Machine-learning estimates for materials that may not exist (not simulated directly):

## Sr2MgAs2 [Cmc2_1]
ML-r2SCAN+rVV10 results
m_e*: 0.36 mₑ

## CdZrTeO6 [P312]
ML-r2SCAN results
m_e*: 0.43 mₑ